Values estimated by a neural network for materials that may not exist

With ML-HSE06+SOC, we obtain for the interface of CdS₁₋ₓTeₓ (x = 0.875) with cadmium telluride, pseudomorphic on CdTe(001) (remark: this method failed a lab check) an Ec(second layer) - Ec(first layer) of 0.16 eV.
Calculations on BaZnSbTe₄ (Pnnm) with ML-r²SCAN+rVV10 (remark: without LO-TO splitting) yield a highest optical phonon frequency at Γ of 199 cm^-1.
With ML-HSE06 hybrid DFT, we obtain for PaTiI6 (P-31m) a predicted E_gap of 2.21 eV.
With ML-r²SCAN+U, we obtain for Pb₂La₂ZnMnO₈ (C2/m) an electron effective mass m* of 0.87 m0.
With ML-r2SCAN meta-GGA, we obtain for Ni₂Ge₆Pt₅ (P6̄) a plasma energy ħω_p of 3.90 eV.
Calculations on Na4ScIn3Ir2S10 (R-3m) with ML-r2SCAN meta-GGA yield an effective mass of a hole (m*h) of 1.28 m0.
Calculations on glassy aluminum hafnium zirconium strontium oxide (Hf/(Al+Hf+Zr+Sr) = 0.3, Zr/(Al+Hf+Zr+Sr) = 0.23, Sr/(Al+Hf+Zr+Sr) = 0.05) with ML-r²SCAN+rVV10 (remark: a learned potential made the glass) yield a mass density ρm of 5.95 g/cc.
With ML-r2SCAN meta-GGA, we obtain for L21 Co₂HfAl an E_form of -0.55 eV/atom.